Learned estimates of DFT results for possibly hypothetical materials:

ML-r2SCAN gives Si at infinite dilution in palladium a solution energy relative to the elemental solute of -1.83 eV.

ML-r2SCAN gives Si at infinite dilution in bcc barium a solution energy relative to the elemental solute of -0.15 eV.

ML-r2SCAN predicts that P at infinite dilution in copper has a solution energy relative to the elemental solute of 0.19 eV.

ML-r2SCAN gives a dilute S solute in Hf in Im-3m a solution energy relative to the elemental solute of -0.65 eV.